Neither calculated nor measured, every value below is a machine-learned model's estimate of what the named method would find. Some random noise has been added.

The value we adopt for the ML-predicted HSE06 pairing energy (isolated neutral defects minus neutral pair, positive if bound) of the nearest-neighbour configuration of the Ca-on-Si substitution and a single Cr atom replacing Si in SiGe, ordered as zinc blende (the real alloy is random) is 0.9 eV.
[ML-predicted HSE06] The sequential binding energy (energy with which the preformed neutral cluster holds one further neutral interstitial) for a single S3V defect in silicon with an extra Hf atom between lattice sites attached is about 2.36 eV.
The defect-defect binding energy that ML-predicted HSE06 assigns to the nearest-neighbour configuration of the Ti_Ge substitutional defect and Ni at an interstitial site in germanium (remark: all defects neutral) is 2.1 eV.
Turning to the 1NN complex of Zr occupying one Si site with one Fe atom in place of a host Si atom in silicon, the ML-predicted HSE06 pair binding strength (energy by which the neutral pair lies below its separate neutral constituents) amounts to 2.0 eV.
The ML-predicted HSE06 result for the pair binding strength (energy by which the neutral pair lies below its separate neutral constituents) of the Li_i defect immediately neighbouring one Ta atom in an interstitial position in silicon is 0.4 eV.
We report the ML-predicted HSE06 neutral binding energy (referenced to the two isolated neutral defects, positive if pairing is favoured) for Si with the Nb interstitial sitting right next to Sc occupying one Si site as 2.2 eV.
In this work, the interstitial trapping energy for a vacancy decorated with one B on adjacent substitutional sites in Si with an interstitial Co atom attached (remark: all defects neutral) at the ML-predicted HSE06 level is about 4.32 eV.
In ML-predicted HSE06, the sequential binding energy (energy with which the preformed neutral cluster holds one further neutral interstitial) associated with Pt at an interstitial site bound to the vacancy-dopant cluster Ga3V in silicon is 3.6 eV.
Estimated neutral binding energy (referenced to the two isolated neutral defects, positive if pairing is favoured) for a pair of adjacent defects in Ge (Fd-3m) comprising substitutional Y on the Ge site and Ca substituting for Ge (ML-predicted HSE06): 2.3 eV.
